Predictions of a model fitted to DFT for materials that may not exist (not simulated directly).

CuCSeS in Cc, V_Se / ML-DD-RSH-CAM (remark: further charges may be stable) / (0/−1) level's depth below the conduction band minimum: 0.91 eV